Estimated by a model fitted to DFT

compound; symmetry; system; theory; result
rutile SnO2; -; arsenic–antimony defect pair (As_O–Sb_Sn); ML-estimated hybrid DFT (HSE06); binding energy of the complex for Fermi energy at the conduction band edge (energy released on pairing) 0.78 eV
polar orthorhombic HfO2; Pca21; tin–tantalum defect pair (Sn_Hf–Ta_Hf); ML-estimated hybrid DFT (HSE06); binding energy of the complex for Sn_Hf′′ + Ta_Hf′′′′′ ⇌ (Sn_Hf–Ta_Hf)′′′′′′′ (energy released on pairing) -0.97 eV
cubic BN; F-43m; niobium–potassium defect pair (Nb_B–K_i); ML-estimated hybrid DFT (HSE06); binding energy of the complex for neutral defects (energy released on pairing) 2.14 eV
alpha-quartz SiO2; -; sodium–fluorine defect pair (Na_Si–F_i); surrogate hybrid DFT (HSE06); binding energy of the complex for Fermi energy at the valence band edge (energy released on pairing) 1.48 eV
monoclinic ZrO2; P21/c; B on Zr's site next to interstitial O; estimated hybrid DFT (HSE06); binding energy of the complex for B_Zr^× + O_i^• ⇌ (B_Zr–O_i)^• (energy released on pairing) 1.75 eV
cubic MgO; Fm-3m; calcium–sodium defect pair (Ca_Mg–Na_Mg); surrogate hybrid DFT (HSE06); binding energy of the complex for neutral defects (energy released on pairing) 0.24 eV
4H-SiC; P63mc; B on Si's site next to F on C's site; ML-hybrid DFT (HSE06); binding energy of the complex for neutral defects (energy released on pairing) 4.21 eV
wurtzite GaN; -; yttrium–iron defect pair (Y_Ga–Fe_i); ML-estimated hybrid DFT (HSE06); binding energy of the complex for Y_Ga^× + Fe_i^•• ⇌ (Y_Ga–Fe_i)^•• (energy released on pairing) 0.28 eV
diamond cubic Si; Fd-3m; interstitial Li next to interstitial Si; surrogate hybrid DFT (HSE06); binding energy of the complex for neutral defects (energy released on pairing) 1.2 eV
ZrSiO4; I41/amd; Ga on Zr's site next to N on O's site; estimated hybrid DFT (HSE06); binding energy of the complex for Ga_Zr′ + N_O^• ⇌ (Ga_Zr–N_O)^× (energy released on pairing) 1.09 eV
bixbyite In2O3; -; lithium–zirconium defect pair (Li_In–Zr_In); estimated hybrid DFT (HSE06); binding energy of the complex for Li_In^× + Zr_In^• ⇌ (Li_In–Zr_In)^• (energy released on pairing) 0.29 eV
α-Al2O3; -; potassium–lithium defect pair (K_i–Li_i); ML-predicted hybrid DFT (HSE06); binding energy of the complex for K_i^• + Li_i^• ⇌ (K_i–Li_i)^•• (energy released on pairing) -0.21 eV
bromellite (BeO); -; iron–nitrogen defect pair (Fe_Be–N_i); ML-predicted hybrid DFT (HSE06); binding energy of the complex for neutral defects (energy released on pairing) 1.74 eV
sphalerite-type CdTe; -; chlorine–phosphorus defect pair (Cl_Te–P_Te); ML-predicted hybrid DFT (HSE06); binding energy of the complex for neutral defects (energy released on pairing) 1.88 eV
β-Ga2O3; -; carbon–nitrogen defect pair (C_Ga–N_O); surrogate hybrid DFT (HSE06); binding energy of the complex for C_Ga^• + N_O^• ⇌ (C_Ga–N_O)^•• (energy released on pairing) 0.94 eV
rutile GeO2; P42/mnm; Sb on Ge's site next to interstitial Fe; ML-estimated hybrid DFT (HSE06); binding energy of the complex for Sb_Ge^• + Fe_i^••• ⇌ (Sb_Ge–Fe_i)^•••• (energy released on pairing) -1.37 eV